# Estimates from a network trained on simulations for known or invented materials

At the ML-DFT (r2SCAN) level, C5H8N4OS (space group P21/c) shows an optical dielectric constant calculated with r2SCAN of 2.87.